Neural-network predictions for possibly hypothetical materials (not first-principles results)

According to ML-r2SCAN, NiFe (Pm-3m) has a vibrational free energy at 200 K of 21 meV/atom.

At the ML-r2SCAN level, rubidium metazirconate (Rb2ZrO3) (Pnma) shows a vibrational free energy at 200 K of 23 meV/atom.

At the ML-r2SCAN level, SrCuSbF (P4/nmm) shows a vibrational free energy at 200 K of -2 meV/atom.

At the ML-r2SCAN level, gallium antimonate (GaSbO4) (Pnc2) shows a vibrational free energy at 200 K of 68 meV/atom.

At the ML-r2SCAN+U+rVV10 level, Si2Ge6W2O (P1) shows a vibrational free energy at 200 K of 27 meV/atom.

According to ML-r2SCAN+U, Na2MgO2 (Cmc21) has a vibrational free energy at 200 K of 47 meV/atom.

At the ML-r2SCAN level, CaAg (Cmcm) shows a vibrational free energy at 200 K of -16 meV/atom.

According to ML-r2SCAN, Pb2ZnSe3 (P63/mcm) has a vibrational free energy at 200 K of -24 meV/atom.

At the ML-r2SCAN+U level, NdCr19O48 (P1) shows a vibrational free energy at 200 K of 69 meV/atom.

At the ML-r2SCAN level, Cs2KAlF6 (R-3m) shows a vibrational free energy at 200 K of 22 meV/atom.

According to ML-r2SCAN, SrCoSiH (P3m1) has a vibrational free energy at 200 K of 61 meV/atom.

At the ML-r2SCAN level, Fe5GeB2 (I4/mcm) shows a vibrational free energy at 200 K of 43 meV/atom.

According to ML-r2SCAN+U, Y5Fe2O12 (P1) has a vibrational free energy at 200 K of 55 meV/atom.

According to ML-r2SCAN, BiCr2SbO6 (R3) has a vibrational free energy at 200 K of 54 meV/atom.

At the ML-r2SCAN level, Ba3CuRhO6 (R-3c) shows a vibrational free energy at 200 K of 31 meV/atom.

At the ML-r2SCAN level, CaAl2O4 (Fd-3m) shows a vibrational free energy at 200 K of 73 meV/atom.